formula	symmetry	functional	K$_{0}$ [GPa]
ZrRh3Au2	R3m	ML-r²SCAN	200
Sc4IrPt3	P4/mmm	ML-r²SCAN	157
KBi3Te2F6	Pc	ML-r²SCAN+rVV10	36.9
Mg$_{2}$Tl$_{4}$PdAu	I4/mcm	ML-r²SCAN	54
Li2CaAs	R3m	ML-r²SCAN	30.8
Ba$_{2}$Ca$_{3}$Ag$_{4}$	P2$_{1}$/c	ML-r²SCAN	28.1
SrAu3Sn	I4mm	ML-r²SCAN	72
Li3BiAl4O12	#204	ML-r²SCAN	192
ZrTeO	F$\bar{4}$3m	ML-r²SCAN+rVV10	95
Sc$_{2}$IrAl	P4/mmm	ML-r²SCAN	116
PtGaGeSe6	#8	ML-r²SCAN	35.5
Ni$_{7}$Ru$_{4}$Te	P4/mmm	ML-r²SCAN	160
AlSi$_{2}$As$_{5}$O$_{17}$	P$\bar{1}$	ML-r²SCAN+rVV10	43.4
Ca$_{2}$Pd$_{3}$Sn$_{2}$	R3m	ML-r²SCAN	73
MoTi$_{4}$Mn$_{2}$	R$\bar{3}$m	ML-r²SCAN	112
Y$_{2}$ZnGa	Fm$\bar{3}$m	ML-r²SCAN	69
Bi$_{6}$OsC$_{12}$	R$\bar{3}$	ML-r²SCAN	61
InCoZn$_{11}$	C2/m	ML-r²SCAN	90
rhodium monoarsenide (RhAs)	P$\bar{6}$m2	ML-r²SCAN	183
Nb3GaC	Cmcm	ML-GGA-PBEsol	210
Cu16AsP7O32F8	C2/c	ML-r²SCAN	102
Y2NiPt2	Immm	ML-r²SCAN	126
BaFeRuBi2	P4mm	ML-r²SCAN	54
RbBaBSb$_{2}$O$_{8}$	Cc	ML-r²SCAN	82